ML estimates for real and hypothetical materials (not calculations).

| Compound | Space group | System | Method | Ionization energy [eV] |
|---|---|---|---|---|
| NbFeMnNiO6 | R3 | (0001) facet, from the bulk band edges | ML-HSE06 | 5.42 |
| SrAgF5 | C2/c | (001) surface, from the bulk band edges | ML-HSE06 | 9.32 |
| In2MgGeAs4 | I-42m | (101) facet, from the bulk band edges | ML-HSE06 | 5.09 |
| Mo2Al2BiLaO12 | Pc | (010) facet, from the bulk band edges | ML-HSE06 | 7.99 |
| Pd2KSe3 | R-3m | (11-20) facet, from the bulk band edges | ML-r2SCAN | 5.30 |
| SnAgLiTeSe2 | Cc | (20-1) facet, from the bulk band edges | ML-HSE06 | 5.76 |
| ScBa2SbO6 | P-1 | (101) facet, from the bulk band edges | ML-r2SCAN | 4.23 |
| In4Mg3BaO10 | P1 | (010) facet, from the bulk band edges | ML-HSE06 | 6.61 |
| BePtC4N4 | P42/mcm | (101) facet, from the bulk band edges | ML-HSE06 | 8.72 |
| PtNi6O8 | Fm-3m | (100) facet, from the bulk band edges | ML-HSE06 | 6.17 |
| AlZn2AgSe4 | I-42m | (101) facet, from the bulk band edges | ML-r2SCAN+rVV10 | 5.86 |
| MoAl2O6 | P42/mnm | (100) facet, from the bulk band edges | ML-r2SCAN | 8.20 |
| Ca5NiO6 | C2/m | (111) facet, from the bulk band edges | ML-r2SCAN | 4.13 |
| Cs2Rb2V2O7 | C2/m | (51-1) surface, from the bulk band edges | ML-r2SCAN | 5.75 |
| SiOTe | P4/nmm | (100) facet, from the bulk band edges | ML-HSE06 | 5.44 |
| Ca2InRhO6 | P21/c | (001) surface, from the bulk band edges | ML-r2SCAN | 4.37 |